# A fitted model's guesses for possibly hypothetical materials

When Ag3Cd3Cs4LiMgS8 (P-1) (temperature: 300) is calculated with ML-r2SCAN+rVV10, the isotropic average of the lattice thermal conductivity tensor at 300 K without isotopic disorder (phonon Boltzmann equation, r2SCAN meta-GGA) is 0.4 W m⁻¹ K⁻¹.
We ran ML-r2SCAN on AlLuSe3 (I4/mcm) and found that its effective mass of electrons is 0.6 m_e.
When the point defect V_Al in Al4As4HgSe (R3m) is calculated with ML-r2SCAN with HSE06 band edges (remark: further charges may be stable), the E(0/-1) - E_VBM is 0.6 eV.
We ran ML-r2SCAN on Ag3IrY4(0001) (R-3m) and found that its γ_surf is 1.1 J/m2.
When Bi2FeGaO6 (R-3) is calculated with ML-r2SCAN, the ion-clamped dielectric constant (r²SCAN) is 6.7.
When RbY2InSe4 (Cmcm) is calculated with ML-r2SCAN and r2SCAN+rVV10, the static dielectric constant κ is 18.
We ran ML-r2SCAN+D4 on Li3NbS4(103) (I-42m) and found that its VBM depth below vacuum is 6.1 eV.
When the point defect V_Li in As8Li7Te2Zn7 (P21) is calculated with ML-HSE06 (remark: further charges may be stable), the E(0/-1) - E_VBM is 0.0 eV.
We ran ML-r2SCAN on amorphous lanthanum hafnium aluminum yttrium oxynitride (La0.4Hf0.32Al0.21Y0.07O1.166N0.329) (remark: a learned potential made the glass) and found that its ε(0) is 21.
We ran ML-r2SCAN on Ag3CuFe3Mg15(111) (I4/mcm) and found that its E_vac − E_F is 3.7 eV.
We ran ML-r2SCAN on amorphous Si81La10Al9 oxynitride with 19% N (remark: a learned potential made the glass) and found that its predicted E_g (with band tails) is 3.6 eV.
When Pnma CaZrO3(100) on Im-3m Fe(110), fit 2 is calculated with ML-r2SCAN+rVV10 (remark: this method failed a lab check), the W_sep is 2.1 J/m2.
We ran ML-r2SCAN+rVV10 on a-Cr–Zr–N–H (35 at.% Cr, 2 at.% Zr, 41 at.% N and 22 at.% H, 1.649 g/cm3) (remark: a learned potential made the glass) and found that its formation energy per atom is -0.4 eV per atom.
We ran ML-r2SCAN+rVV10 on Ag2CaSe4Si(010) (I222) and found that its γ_surf is 0.4 J/m2.
We ran ML-r2SCAN on FrRbS (Pnma) and found that its shear elastic modulus is 7 GPa.
We ran ML-r2SCAN+rVV10 on BaCs2Pb2Se4 (C2/m) and found that its effective mass of electrons is 0.4 m_e.
When amorphous Ge27Te42Se31 is calculated with ML-r2SCAN+D3 (remark: a learned potential made the glass), the formation energy per atom is 0.0 eV per atom.
We ran ML-r2SCAN on Ag4Ca3Sr12Zn(111) (C2/m) and found that its r²SCAN adsorption energy of H is -0.8 eV.
When bilayer VOBr2 is calculated with ML-r2SCAN+rVV10 (remark: this method failed a lab check), the work of separation W_sep is 0.24 J/m2.
We ran ML-r2SCAN on Mg8NiPt4RuSn6 (Pm) and found that its shear elastic modulus is 38 GPa.
We ran ML-r2SCAN+U on Fe and V on each other's sites in FeVO4 (C2/m) (charge: 0) and found that its ΔE for site exchange of a nearby atom pair is 1.4 eV.
We ran ML-r2SCAN on Ba2Zn3Se5 (I4/mmm) and found that its E_form is -1.3 eV per atom.
We ran ML-r2SCAN+rVV10 on CPrRu3(110) (Pm-3m) and found that its E_vac − E_F is 3.8 eV.
We ran ML-r2SCAN+rVV10 on BrN3S4 (Cmcm) and found that its E_form is 0.3 eV per atom.
We ran ML-r2SCAN+rVV10 with HSE06 band edges on ML WSi2N4 supported on Td-WTe2 (remark: this method failed a lab check) and found that its barrier height Φ_Bn is 1.6 eV.
When the (510) surface of Zn4GaAl5 (C2/m) is calculated with ML-RPBE, the RPBE-calculated hydrogen adsorption energy ΔE_H* is 0.2 eV.
We ran ML-r2SCAN+rVV10 on a-As–Te–Se (19 at.% As, 17 at.% Te and 64 at.% Se) (remark: a learned potential made the glass) and found that its formation energy per atom is 0.0 eV per atom.
We ran ML-r2SCAN with HSE06's shift on a-As–Sb–Te (6 at.% As, 64 at.% Sb and 30 at.% Te) (remark: a learned potential made the glass; this method failed a lab check) and found that its predicted optical band gap E_g from the Tauc plot is 0.3 eV.
When As9S7Y8(100) (Pm) is calculated with ML-r2SCAN, the γ_surf is 0.7 J/m2.
When amorphous Fe42P34Si19Zr5 oxide is calculated with ML-r2SCAN (remark: a learned potential made the glass), the ε(0) is 7.5.
When monolayer ZrS3 on ZrSiTe is calculated with ML-r2SCAN+rVV10, the unrelaxed work of separation W_sep is 0.3 J/m2.
When Ba2CoCu2HoO7 (Pmmm) is calculated with ML-r2SCAN+U, the incompressibility is 125 GPa.